Machine-learning estimates, not calculations

1. aluminium nitride (AlN), S<sub>N</sub>–C<sub>Al</sub> center: ML-predicted HSE binding energy of the complex for Fermi level at the valence band maximum (positive = bound) 0.32 eV
2. GeO2 in P42/mnm, In migration by the interstitial mechanism, rutile, charge +3: estimated r²SCAN migration barrier 0.58 eV